Neural-network predictions for possibly hypothetical materials (not simulated directly).

YAsI6 (C2, monoclinic)
functional: ML-HSE06
estimated SOC-corrected minimum direct gap: 2.79 eV

CdTeO3 (P21/c)
functional: ML-r2SCAN
estimated SOC-corrected minimum direct gap: 3.68 eV

CuRbTe (P4/nmm, tetragonal)
functional: ML-r2SCAN+rVV10
estimated SOC-corrected minimum direct gap: 1.00 eV

ordered Cs0.5Na1.5AuSb (Pm, monoclinic)
functional: ML-HSE06
estimated SOC-corrected minimum direct gap: 0.77 eV